Calculated results with some random noise added

approximate r²SCAN run on BeO (space group P63mc), Ru migration by the interstitial mechanism, wurtzite, charge +1, unpaired electrons: 1 finished: migration barrier within the (0 0 1) plane = 1.48 eV
approximate r²SCAN run on monoclinic hafnium dioxide, interstitial In diffusion, charge state +3 finished: migration barrier within the (-1 0 2) plane = 2.3 eV
approximate r²SCAN run on zinc-blende gallium antimonide, diffusion of the Ti(Ga)-V(Ga) complex, charge state -2 finished: 3D migration barrier = 1.34 eV
approximate HSE run on zinc-blende ZnS, H in an interstitial position neighboring Na substituting for Zn finished: binding energy (energy cost of separating the pair) for Fermi level in the middle of the gap = 1.16 eV